Estimated by a model fitted to DFT

formula & functional & remark & work of separation W_sep [J m⁻²] \\
\hline
film of HfC(100) on LaMg(100) & estimated r²SCAN+rVV10 & - & 1.79 \\
film of Mo(110) on molybdenum disilicide-type MoSi₂(101) & estimated r²SCAN+rVV10 & this method has passed no lab check, and failed one on pairs that react & 4.38 \\